Crystal	Space group	Theory	Estimated bandgap energy [eV]
orthorhombic Cs<sub>6</sub>SnTe<sub>3</sub>Pb<sub>10</sub>	Imm2	ML-HSE	0.8